These notes report only estimates from a machine-learned model of what the named methods would give, not calculations or measurements. Some random noise has been added.

The estimated HSE06 data give the association energy (energy released on pairing, with all species neutral) for the 1NN complex of W at an interstitial site with an extra Co atom between lattice sites in zinc-blende AlAs as 1.20 eV.
The estimated r2SCAN+rVV10 prediction for the interfacial work of separation (both surfaces relaxed, impurity retained by the one that binds it more strongly) of Mg(0001) on FeB-type TiB(210) with 5.1 B atoms per square nanometre where the two meet (remark: this method has passed no lab check, and failed one on pairs that react) is 2.81 J/m2.
Based on estimated r2SCAN, the bulk-to-interface segregation energy for an interstitial Ag atom located at the Si(110)/V3Ge boundary (remark: an idealized interface) is estimated at -2.44 eV.
Note that the estimated r2SCAN segregation energy (minimum dopant energy over interface sites minus its energy within the semiconductor) for Mo at an interstitial site at the interface between ZrGe2 and SiGe(110) (remark: an idealized interface) is -1.5 eV.
For the interfacial dopant segregation energy for one Be atom in place of a host Si atom located at the Si(111)/Hf5Si3 boundary (remark: an idealized interface), the estimated r2SCAN value is about -1.2 eV.
The value we adopt for the estimated r2SCAN dopant segregation energy (best interface site relative to the semiconductor interior, negative if the interface is preferred) of an interstitial Cl atom located at the Ge(001)/GdSi2 (ThSi2 type) boundary (remark: an idealized interface) is -5.01 eV.
For CoAl(110) bonded to TaN(10-10) (tungsten carbide structure) with 7.9e14 H atoms per square centimetre in between (remark: not checked against measurements), the estimated r2SCAN relaxed separation work is 0.2 J/m².
Estimated r2SCAN puts the relaxed separation work for Na(110) deposited over 6.2 Ti atoms per square nanometre on rhombohedral perovskite-type LaAlO3(11-20) (remark: not checked against measurements) at 0.86 J/m².
We consider a vacancy decorated with two Ga and one N on adjacent substitutional sites in silicon, for which the estimated HSE06 total complex binding energy (summed formation energies of the neutral constituents minus that of the neutral cluster) is 5.1 eV.
Entry for an interstitial Cu atom and the Co interstitial in adjacent positions in the Ge lattice: estimated HSE06 defect-pair binding energy (all species neutral, positive for attraction) = 1.11 eV.
For the Sn(100)-on-GaN(10-10) (wurtzite structure) interface carrying 3/4 ML of N (remark: this method failed its lab check), we find the estimated r2SCAN+rVV10 interfacial work of separation to be 1.9 J/m².
In estimated HSE06, the pairwise binding energy associated with the Ta_Si substitutional defect immediately neighbouring Re at a site normally held by Si in SiGe, ordered as zinc blende (the real alloy is random) (remark: all defects neutral) is about 1.7 eV.
The table lists the estimated r2SCAN relaxed separation energy per unit area for Sn(100) on rock salt-type VC(110) with 7.6 atoms/nm² of H trapped beneath the film (remark: not checked against measurements) as 0.7 J/m².
If estimated HSE06 is used for an extra C atom between lattice sites trapped by a dopant-vacancy complex of composition Al3V in Ge (Fd-3m), the resulting sequential binding energy (energy with which the preformed neutral cluster holds one further neutral interstitial) is 5.85 eV.
Method: estimated r2SCAN; property: interfacial segregation energy; structure: In substituting for Si at the Si(110) face beneath a layer of Cu (remark: an idealized interface); value: -1.54 eV.
